Estimated by a model fitted to DFT

surrogate r²SCAN+rVV10 run on Au(111) on top of MgB-ended aluminium diboride-type MgB2(10−14) (remark: this method has passed no lab check, and failed one on pairs that react) finished: W_sep = 2.4 J m⁻²
surrogate r²SCAN+rVV10 run on Nd2O2Se(0001)/Tl2O(0001) stack finished: W_sep = 0.5 J m⁻²
surrogate r²SCAN+rVV10 run on P63/mcm Zr5Al3C(0001) on Fd-3m YNi2(111) finished: W_sep = 4.02 J m⁻²
surrogate r²SCAN+rVV10 run on MgAg(100)/MoGe2(001) stack finished: W_sep = 2.24 J m⁻²